Properties predicted by machine learning for known or invented materials (not first-principles results).

compound; space group; case; method; energy to exchange two nearby atoms [eV]
YGdHf2O7; Imma; one gadolinium and one yttrium atom with their lattice sites swapped, charge: 0; ML-r²SCAN; -0.05
Mn3PdSi4; P2_1/m; one manganese and one palladium atom with their lattice sites swapped, charge: 0; ML-r²SCAN; 0.08